Rough figures, taken from calculations and perturbed at random

approximate HSE06 predicts that substitutional Sr on the Zr sublattice next to a H interstitial in monoclinic ZrO2 (space group P21/c) (remark: the host may rearrange around Sr_Zr(0)) has a charge-neutral pair binding energy of 3.83 eV.

approximate HSE06 predicts that sulfur on the oxygen site paired with substitutional zirconium on the silicon sublattice in quartz (SiO2) (space group P3221) (remark: S_O–Zr_Si(+3) may not be converged; S_O(+2) may not be converged; the host may rearrange around S_O(+2)) has a binding energy (attraction positive) for S_O(+2) + Zr_Si(0) + h⁺ → S_O–Zr_Si(+3) of 2.81 eV.

approximate HSE06 predicts that one Ca atom in place of a host Al atom directly beside the Hf_Al substitutional defect in wurtzite AlN (space group P63mc) has a neutral binding energy of 4.68 eV.

approximate HSE06 predicts that substitutional N on the O sublattice beside Be replacing a Ga atom in β-Ga2O3 (remark: Be_Ga–N_O(+4) has rearranged away from the named sites; Be_Ga–N_O(+4) may not be converged; the host may rearrange around Be_Ga–N_O(+3); the host may rearrange around Be_Ga–N_O(+4)) has a location of ε(+4/+3) above the valence band edge of 1.09 eV.

approximate HSE06 gives a complex of Be at a B site and a V_B vacancy in cubic BAs (space group F-43m) a position of the 0/-1 level above the VBM of 0.1 eV.

approximate HSE06 predicts that C on O's site next to a vacancy of O in o-HfO2 (space group Pca21) has an energy released by the reaction C_O(-2) + v_O(0) → C_O–v_O(-2) of 0.45 eV.

approximate HSE06 predicts that the La_Hf-La_Hf complex in HfZrO4 (space group Pc) (an ordered alloy) (remark: the host may rearrange around La_Hf–La_Hf(+2); the host may rearrange around La_Hf–La_Hf(0); La_Hf–La_Hf can rearrange into a lower defect) has a charge transition level (+2/0) below the conduction band minimum of 5.02 eV.

approximate HSE06 gives the Mg_Si-P_Si pair in 4H-SiC a binding energy for Mg_Si(0) + P_Si(+1) → Mg_Si–P_Si(+1) of 0.2 eV.

approximate HSE06 gives an Al atom occupying an In site paired with Ga on the In site in bixbyite In2O3 a position of the +1/0 level above the VBM of 0.55 eV.

approximate HSE06 predicts that the nearest-neighbour configuration of the O vacancy and a single C atom replacing O in α-Al2O3 (remark: C_O–v_O(+4) may not be converged) has a transition level for +4/+2 relative to the VBM of 1.97 eV.

approximate HSE06 predicts that the first-neighbour pair formed by S on the Si sublattice and the Al-on-Si substitution in silicon (remark: at or just beyond a band edge in HSE06) has a 0/-1 level relative to the VBM of 1.7 eV.

approximate r2SCAN gives interstitial Li atoms [+1] in WS2 (space group P63/mmc) (bulk 2H) a migration barrier (within the (0 0 1) plane) of 0.22 eV.

approximate HSE06 gives the nearest-neighbour configuration of a single Fe atom replacing Ga and one Be atom in place of a host Ga atom in wurtzite GaN a binding energy of the complex formed via Be_Ga(-1) + Fe_Ga(0) → Be_Ga–Fe_Ga(-1) of 0.07 eV.

approximate HSE06 predicts that Al on Ga's site next to interstitial O in InGaZnO4 (space group P2/m) (an ordered alloy) has a E_C − ε(+1/0) of 2.22 eV.

approximate r2SCAN gives He interstitial with charge 0 in bixbyite Sc2O3 a migration barrier (in all three dimensions) of 1.73 eV.

approximate HSE06 gives Zn substituting for Sn paired with Zn replacing a Sn atom in rutile SnO2 (remark: the host may rearrange around Zn_Sn–Zn_Sn(-1); the host may rearrange around Zn_Sn–Zn_Sn(-2)) a charge transition level (-1/-2) below the conduction band minimum of 1.35 eV.

approximate HSE06 gives the C_N-O_N complex in β-Si3N4 (space group P63/m) a pair binding energy at total charge +2 of -0.32 eV.

approximate HSE06 predicts that a vacant O site and N occupying one O site on neighbouring sites in hexagonal La2O3 (space group P-3m1) (remark: a level of N_O–v_O may be missing) has a transition level above valence band (-2/-3) of 4.67 eV.

approximate r2SCAN gives Sn on Ti moving with a neighbouring V_Ti in TiSi2 (C54) a migration barrier (along [1 0 1]) of 4.08 eV.

approximate HSE06 gives a vacant Be site in wurtzite BeO (space group P63mc) a position of the +1/0 level above the VBM of 1.54 eV.

approximate r2SCAN gives Hf(i) [0] in diamond a hopping barrier for long-range diffusion (in all three dimensions) of 3.27 eV.

approximate HSE06 gives the first-neighbour pair formed by N occupying one Se site and a single N atom replacing Se in 2H-WSe2 (remark: N_Se–N_Se(-1) has its parts in two layers) a binding energy of the complex formed via N_Se(-1) + N_Se(0) → N_Se–N_Se(-1) of -0.11 eV.

approximate HSE06 gives substitutional nitrogen on the oxygen sublattice paired with nitrogen replacing an oxygen atom in ZrSiO4 (space group I41/amd) (remark: the host may rearrange around N_O–N_O(+3)) a binding energy of the +3 complex of 3.59 eV.

approximate r2SCAN gives F hopping via vacancies in ZnO (space group P63mc) (wurtzite, on O's site, paired with a vacancy of O, charge +3) (remark: The guest and the vacancy have formal charges of one sign, so they may repel, and be kept together only by the definition; The lowest form's or the saddle's largest moves, in the smaller cell and then in HSE06, add up to over 0.8 Å, so HSE06's value is less sure) a long-range migration barrier (within the (0 0 1) plane) of 1.2 eV.

approximate HSE06 gives a complex of a Ge vacancy and the Ge vacancy in zinc-blende SiGe (an ordered alloy) (remark: v_Ge–v_Ge(0) can rearrange into a lower defect; v_Ge(0) can rearrange into a lower defect) a neutral-state association energy of 2.02 eV.

approximate HSE06 predicts that a complex of boron on the germanium site and indium in place of one germanium atom in germanium has a fixed-charge binding energy (q = -2) of 0.11 eV.